Predictions of a model fitted to DFT for materials that may not exist (not simulated directly):

Formula & Symmetry & Theory & Result \\
\hline
SrPd2 & P63/mmc & ML-r²SCAN & density of electronic states at εF 0.22 per eV per atom \\
BaAg2AlSn & I-4m2 & ML-r²SCAN & rms Fermi velocity ⟨v_F²⟩^(1/2) 6.7 ×10⁵ m/s \\
Cs3Rb6Mn4Ni2Se12 & P3m1 & ML-r²SCAN & absolute spin polarisation at the Fermi level 99 % \\
(10-13) NbVGaC surface & P-6m2 & ML-r²SCAN & tensile surface stress τ averaged over in-plane directions 1.6 N/m \\